tetragonal Co5Al2P (space group No. 140); ML-r2SCAN; d ln μ/d ln V of the magnetic moment μ: 1.1
cubic Ca2Co21B6 (space group No. 225); ML-r2SCAN; d ln μ/d ln V of the magnetic moment μ: 1.1
rhombohedral Ir4Ni2RhGa (space group No. 166); ML-r2SCAN; d ln μ/d ln V of the magnetic moment μ: 3.7
Nb9Mo (space group C2/m); ML-r2SCAN; d ln μ/d ln V of the magnetic moment μ: 8.8